Estimated by a model fitted to DFT

Crystal	Case	Method	Remark	Result
4H-SiC	Mn–F defect pair (Mn$_{i}$–F$_{C}$)	ML-estimated HSE06	shallow levels aren't counted	(0/-) acceptor level above the valence band 3.01 eV
monoclinic HfO$_{2}$	Be–Nb defect pair (Be$_{i}$–Nb$_{Hf}$)	ML-estimated HSE06	-	pair binding energy for Fermi energy at mid-gap (positive means attraction) -0.3 eV